# Properties predicted by machine learning (not simulated directly)

Q: What does ML-r2SCAN+rVV10 give for cubic CaO(100) covered by tetragonal Pt₃Ge(112) (remark: this method failed a lab check)?
A: The work of separation is 1.41 J/m².

Q: What does ML-r2SCAN+rVV10 give for orthorhombic YF₃(010) covered by hexagonal MoC(11-20) (remark: this method failed a lab check)?
A: The work of separation is 0.82 J/m².

Q: What does ML-r2SCAN+rVV10 give for P63/mmc Pr(0001) on P63/mmc Sc2O2S(0001) (remark: this method failed a lab check)?
A: The work of separation is 1.23 J/m².

Task: estimate the ML-r2SCAN+rVV10 result for tetragonal YSi₂(001) covered by TiO₂(112) (I4₁/amd) (remark: this method failed a lab check).
Answer: work of separation 1.09 J/m²

Q: What does ML-r2SCAN+rVV10 give for cubic ScPd₃(111) covered by low-BaSi₂O₅(100) (remark: this method failed a lab check)?
A: The work of separation is 0.79 J/m².

Q: What does ML-r2SCAN+rVV10 give for I4/mmm NbPd3(112) on Fd-3m Si(111) (remark: this method failed a lab check)?
A: The work of separation is 3.51 J/m².

Q: What does ML-r2SCAN+rVV10 give for rhombohedral Ti₂O₃(0001) covered by trigonal MgI₂(0001), lattice match 3 (remark: this method failed a lab check)?
A: The work of separation is 0.49 J/m².

Q: What does ML-r2SCAN+rVV10 give for cubic CoCr₂O₄(100) covered by face-centered cubic Pt(100) (remark: this method failed a lab check)?
A: The work of separation is 2.13 J/m².

Task: estimate the ML-r2SCAN+rVV10 result for P4/mbm YB4(100) on R-3c AlF3(0001) (remark: this method failed a lab check).
Answer: work of separation 1.49 J/m²

Task: estimate the ML-r2SCAN+rVV10 result for rhombohedral GeSb₂Te₄(0001) covered by hexagonal V₂AlC(0001) (remark: this method failed a lab check).
Answer: work of separation 2.29 J/m²

Task: estimate the ML-r2SCAN+rVV10 result for monoclinic Y₂Si₂O₇(110) covered by orthorhombic Ir₂Si(100) (remark: this method failed a lab check).
Answer: work of separation 1.51 J/m²

Q: What does ML-r2SCAN+rVV10 give for bct In(101) covered by monoclinic Ba₃P₁₄(011) (remark: this method failed a lab check)?
A: The work of separation is 0.43 J/m².

Q: What does ML-r2SCAN+rVV10 give for Cm ScAl3N4(010) [wurtzite (11-20)] on Pm-3m Ti3AlC(100) (remark: this method failed a lab check)?
A: The work of separation is 3.25 J/m².

Q: What does ML-r2SCAN+rVV10 give for rhombohedral CdCN₂(01-12) covered by ε-GaSe(0001) (remark: this method failed a lab check)?
A: The work of separation is 0.32 J/m².

Q: What does ML-r2SCAN+rVV10 give for cubic MgAl₂O₄(111) covered by hexagonal YCu₅(0001) (remark: this method failed a lab check)?
A: The work of separation is 2.72 J/m².

Task: estimate the ML-r2SCAN+rVV10 result for hexagonal LaCu₂(0001) covered by cubic ScPd₃(110) (remark: this method failed a lab check).
Answer: work of separation 3.57 J/m²

Task: estimate the ML-r2SCAN+rVV10 result for palmierite-type Ba₃P₂O₈(01-15) covered by hexagonal La(0001), lattice match 2 (remark: this method failed a lab check).
Answer: work of separation 0.92 J/m²

Task: estimate the ML-r2SCAN+rVV10 result for Pnma BeAl2O4(101) on Pnma NiSi(001) (remark: this method failed a lab check).
Answer: work of separation 1.96 J/m²

Task: estimate the ML-r2SCAN+rVV10 result for wurtzite-stannite Cu₂CdSiS₄(010) covered by hexagonal Hf(10-11) (remark: this method failed a lab check).
Answer: work of separation 2.47 J/m²

Task: estimate the ML-r2SCAN+rVV10 result for cubic ZnGa₂O₄(110) covered by face-centered cubic Pd(110) (remark: this method failed a lab check).
Answer: work of separation 1.58 J/m²

Task: estimate the ML-r2SCAN+rVV10 result for 4H SiC(10-10) covered by tetragonal Ti₄O₅(101) (remark: this method failed a lab check).
Answer: work of separation 3.78 J/m²

Q: What does ML-r2SCAN+rVV10 give for pyrochlore-type La₂Zr₂O₇(110) covered by face-centered cubic Th(111) (remark: this method failed a lab check)?
A: The work of separation is 1.12 J/m².

Task: estimate the ML-r2SCAN+rVV10 result for stannite-type Cu₂CdGeTe₄(110) covered by tetragonal SrAu₂O₄(110), lattice match 2 (remark: this method failed a lab check).
Answer: work of separation 1.52 J/m²

Q: What does ML-r2SCAN+rVV10 give for cubic LaSn₃(110) covered by 3C-Ag(111) (remark: this method failed a lab check)?
A: The work of separation is 1.66 J/m².

Task: estimate the ML-r2SCAN+rVV10 result for rhombohedral KNdS₂(10-14) covered by cubic FeNi₃(100) (remark: this method failed a lab check).
Answer: work of separation 1.50 J/m²

Q: What does ML-r2SCAN+rVV10 give for B1 MgO(100) covered by H-phase Ti₂AlN(0001), lattice match 2 (remark: this method failed a lab check)?
A: The work of separation is 0.91 J/m².

Q: What does ML-r2SCAN+rVV10 give for trirutile MgSb₂O₆(100) covered by tetragonal TiAl(110) (remark: this method failed a lab check)?
A: The work of separation is 3.84 J/m².

Q: What does ML-r2SCAN+rVV10 give for trigonal SiO₂(01-11) covered by orthorhombic Ca₂Si(011) (remark: this method failed a lab check)?
A: The work of separation is 2.47 J/m².

Task: estimate the ML-r2SCAN+rVV10 result for Fm-3m NaF(100) on P63/mmc AuSn(10-11) (remark: this method failed a lab check).
Answer: work of separation 0.37 J/m²

Q: What does ML-r2SCAN+rVV10 give for C2/m Ni3Sn4(100) on Fm-3m Co2MnAl(100) (remark: this method failed a lab check)?
A: The work of separation is 3.89 J/m².

Task: estimate the ML-r2SCAN+rVV10 result for Pm-3m TbHg(110) on I4/mmm ZrH2(101) (remark: this method failed a lab check).
Answer: work of separation 1.99 J/m²

Task: estimate the ML-r2SCAN+rVV10 result for P63/mmc Zn(0001) on Pm-3m KZnF3(110) (remark: this method failed a lab check).
Answer: work of separation 0.38 J/m²